# Surrogate-model predictions for possibly hypothetical materials (not simulated directly)

We ran ML-r2SCAN meta-GGA on a-SiO2/a-HfO2 (oxide layer: 50% Ce + 50% Ta) (remark: a learned potential made the glass; this method failed a lab check; the HfO2 is largely crystalline) and found that its change in threshold voltage is -0.438 V.
We ran ML-r2SCAN meta-GGA on Ca2ZnO2(SeO4) (P212121) and found that its heat of formation is -2.02 eV atom⁻¹.
We ran ML-r2SCAN and r2SCAN+rVV10 on KHo2CuSe4 (Cmcm) and found that its total (electronic + ionic) dielectric constant is 14.2.
We ran ML-r2SCAN meta-GGA on monoclinic Cl6 Sn2 Sr1 (#15) and found that its m_e* is 1.10 m₀.
We ran ML-r2SCAN meta-GGA on a neutral C vacancy in Zr2ZnC (P63/mmc) (C-rich) and found that its defect formation enthalpy ΔH_f is 2.81 eV.
We ran ML-r2SCAN+rVV10 on amorphous Ti35Ta29Hf24Nb12 oxide (remark: a learned potential made the glass) and found that its modulus of elasticity in tension is 109 GPa.
When the Cr (100)–monolayer SnO interface is calculated with ML-r2SCAN+rVV10, the unrelaxed W_sep is 2.53 J/m^2.
When a-Ga31Te18Se33S18 (at.%) is calculated with ML-r2SCAN+D3 (remark: a learned potential made the glass), the predicted band gap (tail states excluded) is 1.42 eV.
We ran ML-r2SCAN+rVV10 on a-SiO2–P2O5–TiO2 (55 mol% SiO2, 25 mol% P2O5, 20 mol% TiO2) (remark: a learned potential made the glass) and found that its formation energy is -2.73 eV atom⁻¹.
We ran ML-r2SCAN with HSE06 band edges on Ag on Mg's site in Ag2MgBr4 (Cmmm) (in the growth that favours it most) (remark: further charges may be stable) and found that its formation energy for E_F in the middle of the band gap is 0.04 eV.
We ran ML-r2SCAN+rVV10 on triclinic C4H6N4O3S2 (#2) and found that its m_e* is 5.2 m₀.
When a Cu6Sn5 (001) contact on RbDyO2 (10-14) is calculated with ML-r2SCAN+rVV10 with HSE06 band edges (remark: this method failed a lab check; 4f levels left out), the n-type Schottky barrier is 2.03 eV.
We ran ML-HSE06 with spin–orbit coupling on the In0.3125Al0.5625Ga0.125P/InxAl1−xP (x = 0.125) interface, pseudomorphic on GaAs(110) (remark: this method failed a lab check) and found that its CBM of In0.125Al0.875P relative to In0.3125Al0.5625Ga0.125P is -0.18 eV.
We ran ML-r2SCAN+rVV10 on a (110)-oriented surface of cubic ordered Sr0.25Ba0.75S (#221) and found that its surface energy γ is 0.66 J/m^2.
We ran ML-DD-RSH-CAM on K on Ba's site in Ba4Sn3O10 (I4/mmm) (remark: further charges may be stable) and found that its transition level ε(+/0) measured from the VBM is 1.16 eV.
When a-Ga2O3-Y2O3 (molar ratio 74:26) is calculated with ML-r2SCAN+rVV10 (remark: a learned potential made the glass), the modulus of elasticity in tension is 111 GPa.
We ran ML-r2SCAN with HSE06 band edges on a nickel-for-platinum substitution in tetragonal platinum(II) sulfide (optimal growth conditions for forming the defect) (remark: further charges may be stable) and found that its formation energy for E_F in the middle of the band gap is 0.11 eV.
When trigonal Mg3 N4 Ti4 (#164) is calculated with ML-r2SCAN meta-GGA, the rigidity modulus is 78 GPa.
We ran ML-r2SCAN+U on monoclinic Cr2 Cu4 Ge4 O17 Pd3 (#15) and found that its rigidity modulus is 66 GPa.
We ran ML-r2SCAN+rVV10 on the Co (0001)/OsO2 (101) (rutile structure) interface (remark: this method failed a lab check) and found that its separation work is 2.80 J/m^2.
When 3C-SiC (001) with a ScGe overlayer is calculated with ML-r2SCAN with HSE06 band edges (remark: this method failed a lab check), the n-type Schottky barrier is 0.33 eV.
When a (10-11)-oriented surface of rhombohedral Co2 La5 S3 Sb5 (#166) is calculated with ML-r2SCAN meta-GGA, the adsorption energy of CH3 calculated with the r²SCAN functional is 0.36 eV.
We ran ML-r2SCANh on rhombohedral aluminum perrhenate (#146) (remark: without LO-TO splitting) and found that its highest phonon wavenumber at q = 0 (without LO–TO splitting) is 1089 1/cm.
We ran ML-r2SCAN meta-GGA on a dilute Ca solute in Ti (Im-3m) and found that its E_sol relative to the pure solute element is 2.04 eV.
When a-Ta0.87Ba0.13O0.81N0.99 is calculated with ML-r2SCAN with HSE06's shift (remark: a learned potential made the glass; this method failed a lab check), the predicted Tauc optical gap is 3.12 eV.
When a-SiO2–MgO–P2O5 (49.4 mol% SiO2, 38.2 mol% MgO, 12.4 mol% P2O5) is calculated with ML-r2SCAN meta-GGA (remark: a learned potential made the glass), the ε_s is 5.54.
We ran ML-r2SCAN meta-GGA on dilute-limit Sr incorporation in molybdenum and found that its E_sol relative to the pure solute element is 4.84 eV.
When monoclinic Se4 Si1 Sr2 (#11) is calculated with ML-HSE06 hybrid DFT, the predicted band gap E_g is 3.07 eV.
We ran ML-r2SCAN meta-GGA on orthorhombic Ca1 Cu4 Pd1 (#65) and found that its heat of formation is -0.24 eV atom⁻¹.
We ran ML-r2SCAN meta-GGA on the (110) surface of Ru2WReO8 (Pnn2) and found that its surface energy γ is 1.53 J/m^2.
We ran ML-r2SCAN meta-GGA on Y2C on ZnTe(110) and found that its energy per unit interface area is -0.96 J/m^2.
When orthorhombic Co1 La2 O4 (#32) is calculated with ML-r2SCAN meta-GGA, the heat of formation is -2.97 eV atom⁻¹.